Formula, Space group, Functional, Predicted bandgap [eV]
AuKAsS3, #12, ML-rev-vdW-DF2, 0.89
Pu7CoGe8Ir7Se, Pmm2, ML-DFT-r2SCAN, 0.00
platinum bismuth telluride PtBi2Te6, #8, ML-r2SCAN+rVV10, 0.00
ScTi4Zn5, P4/mmm, ML-DFT-r2SCAN, 0.00